Rough figures, taken from calculations and perturbed at random.

Note that the approximate r2SCAN E_form(vacancy) for migration of the Al_Rh–v_Rh pair in Rh is about 1.7 eV.
If approximate r2SCAN+rVV10 is used for fluorite CaF2(111) on top of rhombohedral CaCO3(0001), the resulting work of separation per unit area is about 0.91 J/m².
Q: What is the approximate HSE06 (0/2+) charge transition level above the VBM for a vacancy–Si defect pair (v_Ge–Si_Ge) in rutile GeO2 (remark: Si_Ge–v_Ge(+2) can rearrange into a lower defect; the host may rearrange around Si_Ge–v_Ge(0); Si_Ge–v_Ge can rearrange into a lower defect)? A: 0.2 eV.
The hole barrier from SrF2 into V2O5 for the cubic SrF2(111)/monoclinic V2O5(001) interface, according to approximate r2SCAN+rVV10 with HSE06 band edges, is about 0.51 eV.
The approximate r2SCAN+rVV10 result for the interface separation energy of Fe(110) on MoO2(−101) (tugarinovite structure) is 2.94 J/m².
The approximate HSE06 number for the metastable (0/+) charge transition level below the CBM of Al on Zn's site next to a vacancy of S in zinc-blende ZnS (F-43m) is about 0.4 eV.
Turning to an a-Si0.7Zr0.3O2 gate dielectric on single-layer WS2 (remark: a learned potential made the glass; this method failed its lab check), the approximate r2SCAN with hybrid band edges valence-edge offset (barrier for holes) amounts to about 4.0 eV.
Based on approximate HSE06, the E(impurity at interface) − E(impurity in bulk Si) for substitutional As on Ge or Si sites at the Si0.5Ge0.5/Si(111) interface (impurity sheet density 1.95×10¹⁴ cm⁻²) (remark: the alloy is an ordered stand-in) is estimated at 0.06 eV.
The approximate r2SCAN data give the E_seg at the most stable site for Nb solute in Cu at 500 K as about -0.82 eV.
For reference, the approximate HSE06 metastable (5-/4-) charge transition level below the CBM for a vacancy–P defect pair (v_Si–P_Si) in zircon-type HfSiO4 (remark: P_Si–v_Si(-5) has rearranged away from the named sites; P_Si–v_Si(-5) may not be converged; P_Si–v_Si can rearrange into a lower defect) is about 1.56 eV.
If you need the binding energy of the complex for neutral pair from neutral constituents (energy released on pairing) for C on As's site next to Si on Ga's site in zinc-blende GaAs (F-43m), approximate HSE06 gives about 1.81 eV.
At the approximate HSE06 + SOC level, the segregation energy relative to the bulk for B substituting for Si in atomic layer 1 of the interface between amorphous Ti0.50Si0.50 and Si (site 2, coordinated by 2 Ti and 3 Si, sample 16) is -0.67 eV.
